Values estimated by a neural network for possibly hypothetical materials (not simulated directly).

ML-r²SCAN with HSE06 band edges predicts that the La_Cs defect in CsSr2TaO5 [Immm] (remark: further charges may be stable) has a transition level above valence band (0/-1) of 4.81 eV. ML-HSE06+SOC gives Al0.0625Ga0.9375As0.5625Sb0.4375/ZnMgSe (Zn fraction 0.0625), coherently strained to (001)-oriented GaAs (remark: this method failed a lab check) a hole barrier from the first layer into the second of 2.25 eV. ML-DFT (r2SCAN) gives Ga2S3 [Cc] a static dielectric constant of 9.0. an ML model of a dielectric-dependent hybrid+SOC gives PbZr0.25Ti0.75O3/SrSn0.75Ti0.25O3, coherently strained to (001)-oriented LaScO3 (remark: this method failed a lab check) a hole barrier from the first layer into the second of 1.34 eV.